Values estimated by a neural network for possibly hypothetical materials (not first-principles results):

amorphous gallium aluminum oxide (Al/(Ga+Al) = 0.32) by ML-r²SCAN+rVV10 (remark: a learned potential made the glass) -> density 4.62 g/cc
a-AlNbYHfOx (Al:Nb:Y:Hf = 35:24:23:18) by ML-r²SCAN+rVV10 (remark: a learned potential made the glass) -> density 5.40 g/cc
amorphous Ta37Te26Al26Zr11 oxide by ML-r²SCAN+rVV10 (remark: a learned potential made the glass) -> density 5.92 g/cc
a-In-Ga-Sn-O (cation ratio In:Ga:Sn = 59:32:9) by ML-r²SCAN+rVV10 (remark: a learned potential made the glass) -> density 6.41 g/cc